Surrogate-model predictions

| crystal | symmetry | system | method | remark | result |
|---|---|---|---|---|---|
| InGaZnO4 | P2/m | nearest-neighbour pair of a single Zn vacancy and the Be-on-Zn substitution, an ordered alloy | surrogate HSE06 | shallow levels aren't counted | +1/-1 charge-state transition energy above the VBM 1.22 eV |
| 2H-MoS2 | P63/mmc | complex of Nb replacing a Mo atom and an extra, interstitial F atom | surrogate HSE06 | shallow levels aren't counted | position of the -1/-2 level above the VBM 0.35 eV |
| orthorhombic Si2N2O | - | single N atom replacing O directly beside the Hf-on-Si substitution | ML-estimated HSE06 | shallow levels aren't counted | ε(+2/0) − E_V 0.64 eV |
| bulk hexagonal BN | - | Se replacing a N atom beside Mg at a B site | ML-predicted HSE06 | shallow levels aren't counted | (+2/+1) level measured from the valence band maximum 0.51 eV |
| polar orthorhombic HfO2 | Pca21 | Sr at a site normally held by Hf next to the Co interstitial | ML-predicted HSE06 | shallow levels aren't counted | position of the -2/-3 level above the VBM 5.31 eV |
| zircon-type HfSiO4 | - | substitutional titanium on the silicon sublattice beside a bromine atom occupying an oxygen site | ML-predicted HSE06 | shallow levels aren't counted | thermodynamic +3/+2 level above the valence band 0.34 eV |
| ZB InP | - | Ta in place of one In atom beside S at a P site | ML-HSE06 | shallow levels aren't counted | energy of the +3/+2 transition above the valence band top 0.36 eV |
| tetragonal SrTiO3 | - | C_O substitutional defect as a nearest neighbour of Y substituting for Ti | surrogate HSE06 | shallow levels aren't counted | energy of the +3/-1 transition above the valence band top 2.69 eV |
| zinc-blende SiGe | - | complex of a Ga atom occupying a Si site and a Cr_i interstitial, an ordered alloy | estimated HSE06 | shallow levels aren't counted | ε(+1/0) − E_V 0.44 eV |
| theta-Al2O3 | - | Zn on Al's site next to interstitial Mn | surrogate HSE06 | shallow levels aren't counted | location of ε(0/-1) above the valence band edge 4.96 eV |
| germanium-I | - | complex of vanadium in an interstitial position and rhenium at a substitutional site | surrogate HSE06 | shallow levels aren't counted | (+/0) level relative to the valence band maximum 0.46 eV |
| silicon | - | interstitial Cr next to interstitial Cr | ML-HSE06 | shallow levels aren't counted | transition level above valence band (+1/0) 0.99 eV |
| zinc-blende ZnS | F-43m | Be on the Zn site next to a W_Zn substitution | ML-HSE06 | shallow levels aren't counted | E(+1/0) − E_VBM 2.09 eV |
| wurtzite BeO | - | Ti replacing a Be atom beside substitutional In on the Be sublattice | ML-HSE06 | shallow levels aren't counted | transition level above valence band (+2/+1) 4.49 eV |
| β-Ga2O3 | C2/m | Mo on the Ga sublattice and Cu at a site normally held by Ga on neighbouring sites | surrogate HSE06 | shallow levels aren't counted | E(+3/+2) − E_VBM 0.72 eV |
| HfZrO4 | Pc | As replacing a Hf atom next to F substituting for O, an ordered alloy | ML-predicted HSE06 | shallow levels aren't counted | energy of the +2/0 transition above the valence band top 3.23 eV |
| wurtzite ZnO | - | C_Zn-Y_Zn pair | surrogate HSE06 | shallow levels aren't counted | thermodynamic charge transition level (+3/+1) from the valence band 1.69 eV |
| quartz (SiO2) | P3221 | extra, interstitial potassium atom beside an iron interstitial | ML-estimated HSE06 | shallow levels aren't counted | location of ε(+3/+2) above the valence band edge 0.88 eV |
| 2H-WS2 | - | Te_S-V_S complex | ML-HSE06 | shallow levels aren't counted | (0/-1) level measured from the valence band maximum 1 eV |
| bixbyite Y2O3 | - | Al_Y-C_Y complex | estimated HSE06 | shallow levels aren't counted | +3/+2 level, VBM-referenced 0.59 eV |
| zinc-blende AlAs | - | interstitial F atom paired with one Sc atom in place of a host Al atom at nearest-neighbour distance | surrogate HSE06 | shallow levels aren't counted | +1/-1 level relative to the VBM 0.55 eV |
| wurtzite AlN | - | complex of a C atom occupying a N site and Nb on the Al site | ML-predicted HSE06 | shallow levels aren't counted | (+1/0) level measured from the valence band maximum 3.88 eV |
| baddeleyite (ZrO2) | - | Sc on the Zr sublattice next to a single Zr interstitial | ML-HSE06 | shallow levels aren't counted | ε(+2/+1) above the valence band maximum 3.69 eV |
| cuprite Cu2O | - | Br-on-O substitution and Te occupying one O site on neighbouring sites | surrogate HSE06 | shallow levels aren't counted | +1/-1 level relative to the VBM 1.22 eV |